A machine-learned model estimated all of the following values to approximate the stated functional; they are not calculations or measurements. Some random noise has been added.

Applied to TiN(001) on CrB-structured VB(101) with 1/3 ML of Cl trapped beneath the film (remark: not checked against measurements), ML-DFT (r2SCAN) gives the work of adhesion (energy per area to part the interface into relaxed surfaces, leaving the impurity where the energy is lower) as 0.28 J m-2.
Property: separation energy per unit area (after relaxation, impurity kept on the side that minimizes the energy); system: an overlayer of Tl(0001) on SnO2-ended cubic perovskite-structured BaSnO$_{3}$(001) with F at 1/3 monolayer coverage at the buried interface (remark: this method failed a lab check: a work of adhesion's change between two substrates); ML-r2SCAN+rVV10 value: 1.2 J m-2.
[ML-r2SCAN+rVV10] The work of separation (relaxed separated slabs minus the joined interface, per unit area, with the impurity on its preferred side) for Al-ended γ-LiAlO2-structured LiAlO$_{2}$(101) coated with Fe(110), with an amount of S equivalent to 3/4 ML at the boundary (remark: this method failed a lab check: a work of adhesion's change between two substrates) is 0.34 J m-2.
Based on ML-r2SCAN+rVV10, the relaxed separation work (lower of the values for leaving the impurity on the film or on the substrate) for Mo(110) on antifluorite-structured Na$_{2}$O(111) with N at a dose of 1.3e15 cm^-2 between them (remark: this method failed a lab check: a work of adhesion's change between two substrates) is estimated at 0.7 J m-2.
The ML-DFT (r2SCAN) functional places the relaxed interfacial work of separation for the Pt(001)/antifluorite-structured Li$_{2}$O(110) interface with S at a coverage of 0.17 ML (remark: not checked against measurements) at 0.9 J m-2.
Density functional theory with ML-r2SCAN+rVV10 puts the relaxed work of separation (impurity left on the energetically preferred surface) for a film of Fe(110) on Sn-ended 211 MAX-structured Zr$_{2}$SnC(0001) with 8.0e14 H atoms per square centimetre at the interface (remark: this method has passed no lab check, and failed one on pairs that react) at about 2.5 J m-2.
What does ML-r2SCAN+rVV10 give for the work of separation after relaxation of the Pb(111)-on-ZrO$_{2}$($\bar{1}$11) (baddeleyite type) interface carrying 2.3 N atoms per square nanometre (remark: this method failed a lab check: a work of adhesion's change between two substrates)? about 0.6 J m-2.
For the Al$_{3}$Sc(111)-on-Al-ended 211 MAX-structured Ta$_{2}$AlC(0001) interface carrying 12.3 atoms/nm² of B (remark: this method has passed no lab check, and failed one on pairs that react), the relaxed separation energy per unit area expected from ML-r2SCAN+rVV10 is 2.7 J m-2.
For the separation energy per unit area (after relaxation, impurity kept on the side that minimizes the energy) of the Cr(110)/TaN(001) (rock salt type) interface with 10.4 atoms/nm² of F (remark: not checked against measurements), ML-DFT (r2SCAN) yields 1.01 J m-2.
According to ML-r2SCAN+rVV10, the interfacial work of separation (both surfaces relaxed, impurity retained by the one that binds it more strongly) for the Pt(001)/sinoite-structured Si$_{2}$N$_{2}$O(110) junction incorporating 6.9 atoms of Cl per square nanometre (remark: this method failed its lab check) equals 0.50 J m-2.
When an overlayer of Cr(110) on rock salt-structured NaF(001) with 11.2 O atoms per square nanometre at the buried interface (remark: not checked against measurements) is treated with ML-DFT (r2SCAN), the work of separation after relaxation is 0.3 J m-2.
We consider the Pt(001)/Li-ended γ-LiAlO2-structured LiAlO$_{2}$(101) junction incorporating a sheet density of 4.0e14 Si atoms per cm² (remark: this method failed a lab check: a work of adhesion's change between two substrates), for which the ML-r2SCAN+rVV10 work of separation (relaxed, with the impurity staying on whichever surface gives the lower energy) is about 1.83 J m-2.
Our ML-DFT (r2SCAN) estimate of the relaxed work of separation for an overlayer of Rh(111) on FeSi-structured CoSi(001) with 9.4e14 Si atoms per square centimetre at the buried interface (remark: not checked against measurements) is 2.19 J m-2.
Result for the Al(111)/Ti-ended Mn5Si3-structured Ti$_{5}$Si$_{3}$(0001) interface with F at a coverage of 0.57 ML (remark: this method has passed no lab check, and failed one on pairs that react), ML-r2SCAN+rVV10 level, relaxed work of adhesion: 0.76 J m-2.
[ML-DFT (r2SCAN)] The relaxed work of separation (impurity left on the energetically preferred surface) for Al(111) bonded to B-ended aluminium diboride-structured HfB$_{2}$(0001) with a sheet density of 3.4e14 C atoms per cm² in between (remark: not checked against measurements) is about 2.3 J m-2.
With the ML-DFT (r2SCAN) functional, the interfacial work of separation for rutile-structured IrO$_{2}$(110) covered first with 10.0 atoms of Cl per square nanometre and then with Pd(111) (remark: not checked against measurements) works out to 1.0 J m-2.
For reference, the ML-DFT (r2SCAN) relaxed work of separation (cost per unit area of detaching the film, with the impurity on the more favourable face) for Cd(0001) on FeSi-structured RhSi(001) with N at an areal density of 3.7 nm^-2 where the two meet (remark: not checked against measurements) is about 1.0 J m-2.
The ML-DFT (r2SCAN) prediction for the work of separation after relaxation of the Be(0001)/Ti-ended aluminium diboride-structured TiB$_{2}$(0001) interface after the addition of S at a coverage of 0.07 ML (remark: not checked against measurements) is about 2.84 J m-2.
